Rough figures, taken from calculations and perturbed at random.

With exchange and correlation described by approximate r2SCAN meta-GGA, the migration barrier (in all three dimensions) for diffusion of oxygen-site chlorine via oxygen vacancies in bixbyite Y2O3 (Ia-3, q = +3) is about 2.10 eV.
Applied to tungsten interstitial migration in zincblende GaSb (F-43m, q = 0) (remark: At the highest saddle the closed shell isn't the lowest electronic state; If the spin changes on the way, to 2 unpaired electrons, the barrier in r2SCAN in the smaller cell could be as low as 1.24 eV; In r2SCAN, in the smaller cell, this record's own spin lies at only 1.50 eV at the highest saddle of the path with 2 unpaired electrons; If the spin changes on the way, to 4 unpaired electrons, the barrier in HSE06 could be as low as 1.10 eV), approximate r2SCAN meta-GGA gives the migration barrier (in all three dimensions) as 1.97 eV.
The approximate r2SCAN meta-GGA prediction for the migration barrier (in all three dimensions) of F migration by the vacancy mechanism in HfSiO4 (I41/amd, zircon-type, on O's site, paired with a vacancy of O, charge +1) is about 4.39 eV.
Note that the approximate r2SCAN meta-GGA migration barrier (along [0 0 1]) for Cr migration by the interstitial mechanism in Al2O3 (R-3c, corundum, charge +3, unpaired electrons: 3) (remark: 1 of the search's elastic bands or relaxations gave no result, which could hide a lower path) is 3.5 eV.
Within approximate HSE06 hybrid DFT, the migration barrier (along [0 0 1]) for chlorine interstitial migration in α-quartz GeO2 (P3121, q = -1) comes to 0.29 eV.
Entry for bromine interstitial migration in hexagonal BN (P63/mmc, q = -1): approximate r2SCAN meta-GGA migration barrier (within the (0 0 1) plane) = about 0.1 eV.
Approximate r2SCAN meta-GGA predicts the migration barrier (in all three dimensions) for Zn migration by the vacancy mechanism in GaAs (F-43m, zinc-blende, on Ga's site, paired with a vacancy of Ga, charge -4) (remark: The guest and the vacancy have formal charges of one sign, so they may repel, and be kept together only by the definition) to be about 1.29 eV.
Method: approximate r2SCAN meta-GGA; property: migration barrier (along [1 2 -1]); structure: Ni migration by the interstitial mechanism in LaAlO3 (R-3c, rhombohedral, charge +2) (remark: At the highest saddle the closed shell isn't the lowest electronic state; If the spin changes on the way, to 2 unpaired electrons, the barrier in r2SCAN could be as low as 2.36 eV; If the spin changes on the way, to 2 unpaired electrons, the barrier in HSE06 could be as low as 2.08 eV); value: about 2.7 eV.
The approximate r2SCAN meta-GGA data give the migration barrier (in all three dimensions) for diffusion of zinc-site silicon via zinc vacancies in zincblende ZnSe (F-43m, q = 0) as about 2.00 eV.
Here the migration barrier (in all three dimensions) for calcium interstitial migration in rhombohedral YOF (R-3m, q = +2) (remark: In r2SCAN the search met a form with two or more host atoms on other elements' sites, 2.2 eV under the path's top) is given by approximate HSE06 hybrid DFT as 3.76 eV.
The entry for O migration by the interstitial mechanism in CdTe (F-43m, zinc-blende, charge -2) (remark: The lowest form's or the saddle's largest moves, in the smaller cell and then in HSE06, add up to over 0.8 Å, so HSE06's value is less sure) records the approximate r2SCAN meta-GGA migration barrier (in all three dimensions) as 1.13 eV.
Note that the approximate HSE06 hybrid DFT migration barrier (in all three dimensions) for chlorine interstitial migration in fluorite-type CaF2 (Fm-3m, q = +1) is 1.36 eV.
